# Values estimated by a neural network for real and hypothetical materials

ML-r²SCAN run on Ca₂Co₄ZnSn₃ (space group P4̄m2, #115) finished: fraction of incident sunlight absorbed by an opaque specimen = 42.4 %
ML-r2SCAN+rVV10 run on Sn₅AsSe₄ (space group I4/m, #87) finished: fraction of incident sunlight absorbed by an opaque specimen = 40.1 %
ML-r²SCAN run on LaScZnIrW₄C₄ (space group Pm, #6) finished: fraction of incident sunlight absorbed by an opaque specimen = 46.4 %
ML-r²SCAN run on VMnB3 (space group Cmcm) finished: fraction of incident sunlight absorbed by an opaque specimen = 42.6 %